In place of calculations or measurements, all entries below give a machine-learned model's estimate of what the named method would yield. Some random noise has been added.

Method: ML-estimated HSE06; property: neutral-pair binding energy (positive when the pair is more stable than its separate neutral parts); structure: an extra H atom between lattice sites with one Ag atom in place of a host Sn atom as its nearest neighbour in rutile SnO2; value: 2.2 eV.
For the first-neighbour pair formed by Nb at a site normally held by Al and the Ge_Al substitutional defect in zinc-blende AlAs, the pairing energy (isolated neutral defects minus neutral pair, positive if bound) at the ML-estimated HSE06 level of theory is 0.73 eV.
The table lists the ML-estimated r2SCAN work of separation for AgMg(110) in contact with Mg-ended MgB2(0001) (aluminium diboride structure) across an interface containing 4.5 atoms/nm² of N (remark: not checked against measurements) as 2.5 J/m2.
The ML-estimated r2SCAN value of the segregation energy (best interface site versus semiconductor bulk, negative values favour pile-up) for the Te-on-Ge substitution at the junction of Ca and Ge(001) (remark: an idealized interface) is -2.4 eV.
As for a film of Ag(001) on TeO2(101) (paratellurite structure) with Si impurities at 3.5e14 cm⁻² at the interface (remark: this method failed a lab check: a work of adhesion's change between two substrates), the work of adhesion (energy per area to part the interface into relaxed surfaces, leaving the impurity where the energy is lower) with ML-estimated r2SCAN+rVV10 comes out at 0.51 J/m2.
System: the Mg(0001)/HfO2(-111) (baddeleyite structure) interface with O at 0.80 monolayer coverage (remark: this method failed a lab check: a work of adhesion's change between two substrates); functional: ML-estimated r2SCAN+rVV10; relaxed adhesion energy (work per area to split the interface, minimized over which surface keeps the impurity): 2.3 J/m2.
The predicted pairwise binding energy for BN (F-43m) containing an interstitial Au atom and substitutional Sb on the N site as nearest neighbours (remark: all defects neutral), using ML-estimated HSE06, is about 0.8 eV.
